orthorhombic Sr2VN3 in Cmce, no. 64, neutral vacancy on the Sr sublattice, strontium chemical potential at its upper limit / ML-DFT-r2SCAN / E_form 5.60 eV
rhombohedral Y3Rh2Sb3 in R3m, no. 160, neutral vacancy on the Rh sublattice, rhodium chemical potential at its upper limit / ML-DFT-r2SCAN / E_form 0.82 eV
tetragonal LiMg2InS4 in I-42m, no. 121, neutral vacancy on the Li sublattice, lithium chemical potential at its upper limit / ML-DFT-r2SCAN / E_form 4.39 eV
CaZnSb in P63/mmc, neutral Ca vacancy, Ca-rich / ML-DFT-r2SCAN / E_form 1.93 eV